ML estimates for materials that may not exist (not first-principles results)

- C$_6$H$_{12}$Cl$_2$MnN$_4$O$_2$ (001) (space group #14): an ML model of the study of adsorption in HSE06+D4 (starting from r²SCAN's structures) ΔE$_{ads}$(CO) at the HSE06-D4 level -0.17 eV
- amorphous Au38Zr27Si27Hf8 oxide: ML-r²SCAN (remark: a learned potential made the glass) ε(0) 13.4
- Zn$_4$Sb$_3$AsRh$_4$ (space group #46): ML-r²SCAN predicted electronic band gap 0.00 eV
- LaIn$_3$PtSe$_8$ (space group #63), neutral missing Pt atom, at the Pt-rich extreme: ML-r²SCAN+rVV10 formation energy E$_f$ 3.17 eV
- AlGaN (Al content 56.25%)/InGaN (In content 6.25%) interface grown on GaN(10$\bar{1}$0): ML-HSE06 + spin-orbit coupling (remark: this method failed a lab check) conduction band offset (In$_{0.0625}$Ga$_{0.9375}$N relative to Al$_{0.5625}$Ga$_{0.4375}$N) -0.72 eV
- InAsP (P content 62.5%)/GaPSb (Sb content 50%) interface grown on ZnSe(110): ML-HSE06 + spin-orbit coupling (remark: this method failed a lab check) valence band offset (InAs$_{0.375}$P$_{0.625}$ relative to GaP$_{0.5}$Sb$_{0.5}$) -0.34 eV
- Cs$_2$HfMo$_3$O$_{12}$ (22$\bar{1}$) (space group #15): ML-r²SCAN surface energy per unit area 0.32 J/m2
- La$_4$TiNb$_2$Se$_{16}$ (space group #121): ML-r²SCAN+rVV10 intraband plasma frequency 2.96 eV
- GdTiS$_2$N (001) (space group #62): ML-r²SCAN ionisation energy 5.97 eV
- AlGaN (Al content 31.25%)/InGaN (In content 37.5%) interface grown on In$_{0.125}$Ga$_{0.875}$N(0001): ML-HSE06 + spin-orbit coupling (remark: this method failed a lab check) conduction band offset (In$_{0.375}$Ga$_{0.625}$N relative to Al$_{0.3125}$Ga$_{0.6875}$N) -1.21 eV
- V$_2$Mo (space group #164): ML-r²SCAN+rVV10 bulk modulus B$_0$ 222 GPa
- orthorhombic Ir$_2$Si(001) contact on cubic ZnS(111)A, fit 2: ML-r²SCAN+rVV10 with HSE06 band edges (remark: this method failed a lab check) n-type barrier height 1.79 eV
- Zr$_2$Ni$_3$Si (space group #194), neutral missing Si atom, at the Si-rich extreme: ML-r²SCAN formation energy E$_f$ 3.49 eV
- BaHf$_{0.25}$Ti$_{0.75}$O$_3$/AgTaO$_3$ interface grown on Ba$_{0.5}$Sr$_{0.5}$TiO$_3$(001): an ML model of a dielectric-dependent hybrid + spin-orbit coupling (remark: this method failed a lab check) conduction band offset (AgTaO$_3$ relative to BaHf$_{0.25}$Ti$_{0.75}$O$_3$) 0.33 eV
- Am$_2$BiO$_5$ (010) (space group #15): ML-r²SCAN work function 4.16 eV
- amorphous Al/B/Mg-doped SiO$_2$ (8 cation % Al, 6 cation % B and 5 cation % Mg): ML-r²SCAN+rVV10 (remark: a learned potential made the glass) ρ 2.26 g cm⁻³
- ZrTe$_2$O$_8$ (space group #3): ML-r²SCAN average lattice thermal conductivity κ$_L$ at 300 K without isotope scattering (Boltzmann transport equation, r2SCAN) 8.6 W/mK
- Na$_2$MnV$_2$O$_7$ (space group #113): ML-r²SCAN+U (remark: without LO-TO splitting) highest-frequency Γ mode without LO–TO splitting 948 cm-1
- amorphous Si61Al33Y6 oxide: ML-r²SCAN+rVV10 (remark: a learned potential made the glass) ρ 2.61 g cm⁻³
- In$_3$PO$_4$ (space group #173), Pd on the O site, in the growth limit that most favours this defect: ML-r²SCAN with HSE06 band edges (remark: further charges may be stable) formation energy ΔE$_f$ with the Fermi level at the center of the bandgap 1.46 eV
- amorphous Si62Ta32Al6 oxynitride with 20% N: ML-r²SCAN (remark: a learned potential made the glass) predicted band gap (tail states included) 2.69 eV
- BaCuP$_4$O$_{10}$ (space group #4): ML-r²SCAN predicted electronic band gap 1.68 eV
- Y$_4$IrPt$_6$Ge$_6$ (space group #229): ML-r²SCAN predicted electronic band gap 0.00 eV
- CoSbTe (space group P2/m): ML-r²SCAN bulk modulus B$_0$ 96 GPa